Ta3Be on amorphous SiO2 by ML-r2SCAN meta-GGA (remark: a learned potential made the glass) → W_sep (unrelaxed) 2.50 J/m^2
monoclinic Cr4H8C8SO3 (No. 4), interchange of one C atom and one S atom, charge: 0 by ML-r2SCAN meta-GGA → energy cost of swapping two nearby atoms 1.80 eV
Tc2O5(SO4)2 (Pba2), neutral O vacancy, O-rich by ML-r2SCAN+rVV10 → formation enthalpy 1.36 eV
triclinic YPTeS3 (No. 2) by ML-HSE06 hybrid DFT → estimated bandgap 1.81 eV
monoclinic PdPb2Br2 (No. 12) by ML-HSEsol → εs 25.3
orthorhombic Co3Te2 (No. 63), interchange of one Te atom and one Co atom, charge: 0 by ML-r2SCAN meta-GGA → energy cost of swapping two nearby atoms 3.31 eV
interface between TiSi2 and diamond(110) by ML-r2SCAN with HSE06 band edges (remark: this method failed a lab check) → n-type SBH 4.25 eV
BiVO4 (I41/amd), Bi and V on each other's sites, charge: 0 by ML-r2SCAN meta-GGA → energy cost of swapping two nearby atoms 3.97 eV